Calculated results with some random noise added

ferroelectric orthorhombic HfO2, Sc on Hf's site next to a vacancy of O
functional: approximate HSE06
+2/+1 level relative to the VBM: 0.58 eV

sapphire (Al2O3), La on Al's site next to Y on Al's site
functional: approximate HSE06
remark: some electrons of La_Al–Y_Al(-2) may be the host's own
energy of the -1/-2 transition above the valence band top: 7.65 eV

alpha-quartz SiO2, nearest-neighbor pair of an O interstitial and a S atom occupying an O site
functional: approximate HSE06
transition level above valence band (0/-2): 5.6 eV

silicon, P_Si-C_i pair
functional: approximate HSE06
thermodynamic charge transition level (0/-1) from the valence band: -0.02 eV